Surrogate-model predictions

ML-predicted HSE06 gives F on S's site next to interstitial Co in bulk 2H-WS2 a binding energy (positive if they attract) (between neutral defects) of 0.89 eV.
estimated HSE06 predicts that a Ge atom occupying a Si site paired with Zn substituting for Si in alpha-quartz SiO2 (P3221) has a binding energy with pair and constituents neutral of 0.26 eV.
ML-estimated HSE06 gives As in place of one B atom next to interstitial Mn in c-BN a stabilization energy of the pair in As_B(0) + Mn_i(-1) → As_B–Mn_i(-1) of 2.27 eV.
ML-predicted HSE06 predicts that Mg substituting for Si paired with an extra, interstitial Ni atom in diamond cubic Si (Fd-3m) has an energy gain upon Mg_Si(0) + Ni_i(0) → Mg_Si–Ni_i(0) of 1.2 eV.
ML-HSE06 gives a nearest-neighbor pair of Cu substituting for Hf and Ba substituting for Hf in monoclinic HfO2 a Fermi-level-dependent binding energy at the conduction band's bottom of -0.5 eV.
surrogate HSE06 gives the Ta_Sn-Ti_Sn pair in rutile SnO2 a defect-pair binding energy for Ta_Sn(+1) + Ti_Sn(+1) → Ta_Sn–Ti_Sn(+2) of -0.11 eV.
ML-predicted HSE06 gives one Be atom in place of a host Al atom immediately neighbouring the Mn-on-Al substitution in alpha-Al2O3 a binding energy of the neutral pair of 1.82 eV.
ML-estimated HSE06 predicts that a nearest-neighbor pair of Pt on the C site and a Cl atom occupying a C site in 4H-SiC has a binding energy (positive if they attract) (Cl_C(+1) + Pt_C(0) → Cl_C–Pt_C(+1)) of 1.69 eV.
ML-predicted HSE06 gives a complex of Mo occupying one In site and substitutional Sb on the In site at nearest-neighbour separation in zinc-blende InP (F-43m) a stabilization energy of the pair in Mo_In(-1) + Sb_In(+1) → Mo_In–Sb_In(0) of 0.46 eV.
surrogate HSE06 gives hafnium on the aluminum site paired with interstitial manganese in zinc-blende AlAs (F-43m) a neutral binding energy of 0.58 eV.
ML-HSE06 gives the Fe_i defect directly beside a single Ba atom replacing Hf in HfZrO4 (Pc) (an ordered alloy) a binding energy with pair and constituents neutral of 4.29 eV.
estimated HSE06 predicts that the Hf_Ga-Mn_In pair in In0.5Ga0.5As, with In and Ga in alternate (001) planes (the real alloy is mostly random) has a binding energy (positive if they attract) (Hf_Ga(+1) + Mn_In(-1) → Hf_Ga–Mn_In(0)) of 0.36 eV.
ML-estimated HSE06 predicts that the nearest-neighbour pair of substitutional Ca on the Ge site and the Zr_Ge substitutional defect in tetragonal GeO2 has a binding energy of the complex formed via Ca_Ge(0) + Zr_Ge(0) → Ca_Ge–Zr_Ge(0) of 0.33 eV.
ML-predicted HSE06 predicts that the nearest-neighbour configuration of the S-on-O substitution and one P atom in place of a host Sn atom in α-SnO (P4/nmm) has a neutral-state association energy of 0.34 eV.
ML-predicted HSE06 predicts that the Hf_In-V_O pair in bixbyite In2O3 (Ia-3) has a pair binding energy at total charge +1 of -0.56 eV.
ML-predicted HSE06 gives the nearest-neighbour configuration of a single Sr atom replacing Ga and C occupying one O site in β-Ga2O3 a neutral complex dissociation energy of 2 eV.
ML-predicted HSE06 gives a complex of Be in place of one Zr atom and a Mo atom occupying a Zr site in monoclinic ZrO2 a binding energy (positive if they attract) (Be_Zr(0) + Mo_Zr(+2) → Be_Zr–Mo_Zr(+2)) of 0.48 eV.
ML-predicted HSE06 predicts that Ag substituting for Ti next to an extra N atom between lattice sites in rutile (TiO2) has a fixed-charge binding energy for Ag_Ti(-3) + N_i(+2) → Ag_Ti–N_i(-1) of 0.78 eV.
estimated HSE06 gives the F_O-Li_i pair in zincite (ZnO) a binding energy (positive if they attract) (between neutral defects) of -0.54 eV.
ML-predicted HSE06 predicts that an Y atom occupying a Ga site beside a Sn atom occupying a Ga site in zinc-blende GaAs has a binding energy (positive if they attract) (Sn_Ga(+1) + Y_Ga(0) → Sn_Ga–Y_Ga(+1)) of -0.01 eV.
ML-HSE06 predicts that substitutional Hf on the Ga site with one C atom in an interstitial position as its nearest neighbour in wurtzite GaN (P63mc) has a defect-pair binding energy for Hf_Ga(+1) + C_i(-1) + e⁻ → Hf_Ga–C_i(-1) of 1.24 eV.
ML-estimated HSE06 gives a nearest-neighbor pair of an O_i interstitial and Y at a Si site in β-Si3N4 a binding energy (attraction positive) for Y_Si(-1) + O_i(0) → Y_Si–O_i(-1) of 1.01 eV.
ML-predicted HSE06 predicts that niobium at a tungsten site next to a Si_W substitution in bulk 2H-WSe2 has an energy lowering upon pairing, Nb_W(-1) + Si_W(0) → Nb_W–Si_W(-1) of 0 eV.
ML-predicted HSE06 gives the first-neighbour pair formed by a single N interstitial and a single F interstitial in zinc-blende ZnS a binding energy, neutral complex from neutral partners of 1.68 eV.
ML-predicted HSE06 predicts that Nb replacing a Mo atom beside a Ca_Mo substitution in bulk 2H-MoS2 has a binding energy (positive if they attract) (Ca_Mo(-1) + Nb_Mo(-1) → Ca_Mo–Nb_Mo(-2)) of -0.28 eV.
surrogate HSE06 gives substitutional C on the N site and interstitial Cl side by side in orthorhombic Si2N2O a charge-conserving binding energy for C_N(-1) + Cl_i(-1) → C_N–Cl_i(-2) of -0.29 eV.
surrogate HSE06 hybrid DFT gives a pair made of a vanadium interstitial and a Ni interstitial in w-AlN a binding energy (positive if they attract) (Ni_i(0) + vanadium_i(-1) → Ni_i–vanadium_i(-1)) of 1 eV.
ML-estimated HSE06 gives a C vacancy paired with interstitial K in cubic diamond (C) a binding energy (positive if they attract) (Fermi level at the conduction band's bottom) of 7.03 eV.
surrogate HSE06 gives substitutional N on the O site and an interstitial Cl atom side by side in hexagonal La2O3 a binding energy (positive if they attract) (N_O(+5) + Cl_i(+1) → N_O–Cl_i(+6)) of 0.33 eV.
estimated HSE06 predicts that the N_F-Si_Ca pair in CaF2 (Fm-3m) has a charge-neutral pair binding energy of 8.27 eV.